Rough figures, taken from calculations and perturbed at random

The complex formed by a Ga-for-Si substitution and a Ga-for-Si substitution (Ga_Si–Ga_Si) in alpha-quartz silicon dioxide was studied in approximate HSE06, where its E_b for Fermi energy at the conduction band edge (positive = bound) equals -1.18 eV.
Within approximate HSE06, the complex formed by a P vacancy defect and a Mg-for-Ga substitution (Vac_P–Mg_Ga) in zinc blende gallium(III) phosphide is found to have a (−1/0) thermodynamic transition level below the conduction band edge of 1.22 eV.
Within approximate HSE06, In on Sn's site next to N on O's site in rutile SnO2 (P42/mnm) (remark: In_Sn–N_O(+4) may not be converged) is found to have a (+3/+4) thermodynamic transition level above the valence band edge of 1.38 eV.
Interstitial Ca (Ca_i) diffusion in orthorhombic disilicon dinitride oxide (+2 charge state) was studied in approximate r2SCAN, where its barrier to migration in the [0 0 1] direction equals 1.51 eV.
Within approximate HSE06, the complex formed by a Ga vacancy defect and a Zr-for-Ga substitution (Vac_Ga–Zr_Ga) in β-gallium(III) oxide (remark: Zr_Ga–v_Ga can rearrange into a lower defect; v_Ga can rearrange into a lower defect) is found to have an E_b for (Zr_Ga-Vac_Ga)′′ from Zr_Ga• + Vac_Ga′′′ (positive = bound) of 1.14 eV.
Within approximate HSE06, N on O's site next to Zr on Sc's site in cubic Sc2O3 (Ia-3) (remark: N_O–Zr_Sc(+5) has rearranged away from the named sites; N_O–Zr_Sc(+5) may not be converged) is found to have a (+3/+5) thermodynamic transition level above the valence band edge of 0.99 eV.
Within approximate HSE06, the complex formed by H at an interstitial site and a Ba-for-Hf substitution (H_i–Ba_Hf) in monoclinic hafnia is found to have an E_b for (Ba_Hf-H_i)′′′ from Ba_Hf′′ + H_i′ (positive = bound) of 0.38 eV.
Within approximate HSE06, the complex formed by a C-for-O substitution and a C-for-O substitution (C_O–C_O) in alpha-aluminum oxide (remark: a level of C_O–C_O may be missing) is found to have an E_b for (C_O-C_O)′ from C_O′ + C_O× (positive = bound) of 2.79 eV.
Within approximate HSE06, the complex formed by Sb at a substitutional site and C at a substitutional site (Sb_Ge–C_Ge) in diamond-cubic germanium (Fd-3m, No. 227) is found to have an E_b for neutral pair from neutral constituents (positive = bound) of 0.04 eV.
Diffusion of Al-site B via Al vacancies in wurtzite aluminum nitride (-3 charge state) was studied in approximate r2SCAN, where its E_m in the (0 0 1) plane equals 1.78 eV.
The complex formed by a La-for-Ca substitution and a La-for-Ca substitution (La_Ca–La_Ca) in cubic calcium fluoride was studied in approximate HSE06, where its E_b for Fermi level at the host's own trapped hole's level (positive = bound) equals -0.57 eV.
Interstitial H next to interstitial H in wurtzite GaN (P63mc) was studied in approximate HSE06, where its (0/+2) thermodynamic transition level above the valence band edge equals 1.55 eV.
Within approximate HSE06, the complex formed by a F-for-O substitution and a F-for-O substitution (F_O–F_O) in wurtzite beryllia (P63mc, No. 186) is found to have a (−2/0) thermodynamic transition level above the valence band edge of 8.58 eV.
Within approximate HSE06, the complex formed by H at an interstitial site and an Y-for-Ge substitution (H_i–Y_Ge) in α-quartz germania (P3121, No. 152) (remark: the host may rearrange around Y_Ge–H_i(+2); Y_Ge can rearrange into a lower defect; the host may rearrange around Y_Ge(+1)) is found to have an E_b for (Y_Ge-H_i)•• from Y_Ge• + H_i• (positive = bound) of 0.57 eV.
Within approximate HSE06, the complex formed by a Zr vacancy defect and a Ti-for-Zr substitution (Vac_Zr–Ti_Zr) in m-zirconium dioxide (remark: some electrons of Ti_Zr–v_Zr(-5) may be the host's own; Ti_Zr–v_Zr(-5) may not be converged; Ti_Zr–v_Zr can rearrange into a lower defect) is found to have a (−5/−4) thermodynamic transition level above the valence band edge of 5.11 eV.
The complex formed by H at an interstitial site and an O vacancy defect (H_i–Vac_O) in HZO (Pc, No. 7) (alloy in an ordered configuration) was studied in approximate HSE06, where its E_b for (Vac_O-H_i)′ from Vac_O× + H_i′ (positive = bound) equals 0.55 eV.
The complex formed by an As vacancy defect and a Si-for-Al substitution (Vac_As–Si_Al) in B3 aluminum arsenide was studied in approximate HSE06 (remark: Si_Al–v_As can rearrange into a lower defect), where its (0/+2) thermodynamic transition level above the valence band edge equals 0.84 eV.
Within approximate HSE06, Sb on Si's site next to a vacancy of Si in diamond cubic Si (Fd-3m) is found to have an E_b for neutral pair from neutral constituents (positive = bound) of 2.46 eV.
Interstitial Mo (Mo_i) diffusion in rutile titania (+6 charge state) was studied in approximate HSE06 (remark: r2SCAN's barrier changed by +0.97 eV from the smaller supercell to the larger, so it may not be converged in the cell's size), where its barrier to migration in the [1 -1 0] direction equals 1.32 eV.
Within approximate HSE06, La on Zr's site next to N on O's site in ZrSiO4 (I41/amd) is found to have a (0/+1) thermodynamic transition level above the valence band edge of 1.11 eV.
The complex formed by a Si vacancy defect and a B-for-C substitution (Vac_Si–B_C) in 4H-silicon carbide was studied in approximate HSE06 (remark: B_C–v_Si(-1) can rearrange into a lower defect; B_C–v_Si(-2) can rearrange into a lower defect; B_C–v_Si can rearrange into a lower defect), where its (−2/−1) thermodynamic transition level above the valence band edge equals 2.37 eV.
Within approximate r2SCAN, La migration by the interstitial mechanism in ZnO (P63mc) (wurtzite, charge +3) (remark: In r2SCAN a form with the displaced host atom further from the guest, or the host further rearranged, lies up to 0.5 eV below the lowest compact form) is found to have an energy barrier for three-dimensional migration of 0.98 eV.
Diffusion of Al-site Mn via Al vacancies in fcc aluminum was studied in approximate r2SCAN, where its energy barrier for three-dimensional migration equals 1.08 eV.
Au migration by the interstitial mechanism in LaAlO3 (R-3c) (rhombohedral, charge -1) was studied in approximate r2SCAN, where its E_m in the (1 -1 2) plane equals 0.86 eV.
Within approximate HSE06, the complex formed by a P-for-Si substitution and an Al-for-Si substitution (P_Si–Al_Si) in hafnon (hafnium orthosilicate) (remark: Al_Si–P_Si(-2) has rearranged away from the named sites; Al_Si–P_Si(-4) has rearranged away from the named sites; some electrons of Al_Si–P_Si(-4) may be the host's own) is found to have a (−4/−2) thermodynamic transition level below the conduction band edge of 0.41 eV.
Within approximate r2SCAN, interstitial Fe (Fe_i) diffusion in diamond-cubic carbon (neutral, unpaired electrons: 2) is found to have an energy barrier for three-dimensional migration of 0.73 eV.
Within approximate HSE06, the complex formed by a Te-for-As substitution and an O-for-As substitution (Te_As–O_As) in zinc blende gallium(III) arsenide (remark: the host may rearrange around O_As–Te_As(0)) is found to have a (0/+2) thermodynamic transition level above the valence band edge of 0.51 eV.
The complex formed by F at an interstitial site and a Zn-for-In substitution (F_i–Zn_In) in bixbyite indium(III) oxide (Ia-3, No. 206) was studied in approximate HSE06 (remark: Zn_In–F_i(0) can rearrange into a lower defect; the host may rearrange around Zn_In–F_i(0); Zn_In–F_i can rearrange into a lower defect), where its (−1/0) thermodynamic transition level below the conduction band edge equals 1.73 eV.
The complex formed by H at an interstitial site and a Cd vacancy defect (H_i–Vac_Cd) in zinc blende cadmium telluride was studied in approximate HSE06, where its E_b for Fermi energy at the valence band edge (positive = bound) equals 0.54 eV.
Within approximate r2SCAN, interstitial Hf (Hf_i) diffusion in zinc blende ZnTe (+2 charge state) is found to have an energy barrier for three-dimensional migration of 0.78 eV.
Within approximate HSE06, the complex formed by antisite Ga on the Sb sublattice and a Be-for-Ga substitution (Ga_Sb–Be_Ga) in zinc blende gallium antimonide is found to have a (−3/−1) thermodynamic transition level above the valence band edge of 0.34 eV.
The complex formed by an O vacancy defect and an Al-for-Ga substitution (Vac_O–Al_Ga) in IGZO (P2/m, No. 10) (alloy in an ordered configuration) was studied in approximate HSE06, where its (0/+2) thermodynamic transition level above the valence band edge equals 2.09 eV.